Surrogate-model predictions

Q: What does ML-estimated HSE06 give for the Nb_Sn-Sr_Sn complex in litharge-type SnO?
A: The association energy for Nb_Sn(+1) + Sr_Sn(0) → Nb_Sn–Sr_Sn(+1) is 0.04 eV.

Task: estimate the ML-HSE06 result for scandium in place of one silicon atom next to an iron interstitial in β-Si3N4.
Answer: pair binding energy for a Fermi level at the valence band's top 1.7 eV

Q: What does ML-predicted HSE06 give for P substituting for O paired with the O vacancy at nearest-neighbour distance in monoclinic HfO2 (space group P21/c)?
A: The binding energy (positive if they attract) (between neutral defects) is 2.7 eV.

Task: estimate the estimated HSE06 result for one Na atom in place of a host Ga atom next to C on the As sublattice in ZB GaAs.
Answer: energy lowering upon pairing, C_As(-1) + Na_Ga(-1) → C_As–Na_Ga(-2) 0.09 eV

Task: estimate the ML-HSE06 result for the P_Zr substitutional defect in the first coordination shell of Si at a site normally held by Hf in Hf0.5Zr0.5O2 in hafnia's polar orthorhombic form, with Hf and Zr in alternate (001) planes.
Answer: binding energy of the +2 complex 0.79 eV

Task: estimate the ML-estimated HSE06 result for fluorine substituting for carbon next to substitutional oxygen on the carbon sublattice in diamond (C).
Answer: binding energy (positive if they attract) (F_C(0) + O_C(0) → F_C–O_C(0)) 5.55 eV

Q: What does ML-predicted HSE06 give for a single Na interstitial and an extra F atom between lattice sites on neighbouring sites in alpha-quartz SiO2 (space group P3221)?
A: The charge-neutral pair binding energy is 6.76 eV.

Task: estimate the ML-predicted HSE06 result for substitutional Hf on the Mo sublattice next to a Mn atom at an interstitial site in bulk 2H-MoS2.
Answer: charge-conserving binding energy for Hf_Mo(-1) + Mn_i(+2) → Hf_Mo–Mn_i(+1) 1.47 eV

Task: estimate the ML-predicted HSE06 result for the Si interstitial next to the Ti-on-Si substitution in diamond cubic Si.
Answer: binding energy of the pair in charge state -1 0.77 eV

Task: estimate the surrogate HSE06 result for Mg at a Zn site paired with a Na_i interstitial in zinc-blende ZnS.
Answer: binding energy for E_F pinned at mid-gap 0.07 eV

Q: What does ML-predicted HSE06 give for Mo on Ga's site next to interstitial Be in beta-Ga2O3 (space group C2/m)?
A: The binding energy when E_F lies at the host's own trapped hole's level is -1.74 eV.

Q: What does ML-HSE06 give for the 1NN complex of the P-on-Ge substitution with the O-on-Ge substitution in diamond-cubic Ge?
A: The charge-conserving binding energy for O_Ge(0) + P_Ge(+1) → O_Ge–P_Ge(+1) is 1.03 eV.